Estimated by a model fitted to DFT

formula, space group, system, functional, result
beta-trisilicon tetranitride, -, Ge–P complex (Ge_Si–P_Si), surrogate hybrid DFT (HSE06), "E_bind (EF at midgap, positive means attraction) 0.05 eV"
α-Al2O3, R-3c, Te on O's site next to interstitial Be, ML-hybrid DFT (HSE06), "E_bind ((Te_O–Beᵢ)⁰ formed from Te_O⁰ + Beᵢ⁰, positive means attraction) 0.56 eV"
baddeleyite-type hafnium(IV) oxide, -, pair made of a N interstitial defect and a vanadium interstitial defect, estimated hybrid DFT (HSE06), "E_bind (neutral pair from neutral constituents, positive means attraction) 3.39 eV"
Si2N2O, Cmc21, "Re migration by the interstitial mechanism, orthorhombic, charge +3", estimated hybrid DFT (HSE06), migration barrier 1.13 eV
Cu2O, Pn-3m, "Hf migration by the interstitial mechanism, cuprite, charge +4", ML-estimated DFT (r2SCAN), migration barrier 1.17 eV
boron nitride, P6₃/mmc, "Coᵢ migration, hexagonal, +3 charge state", ML-estimated DFT (r2SCAN), migration barrier 0.62 eV
cubic diindium trioxide, -, F–N complex (Fᵢ–Nᵢ), surrogate hybrid DFT (HSE06), "E_bind (neutral pair from neutral constituents, positive means attraction) 1.84 eV"
bromellite (beryllium monoxide), -, Hf–H complex (Hf_Be–Hᵢ), ML-predicted hybrid DFT (HSE06), "E_bind ((Hf_Be–Hᵢ)³⁻ formed from Hf_Be²⁻ + Hᵢ⁻, positive means attraction) 0.26 eV"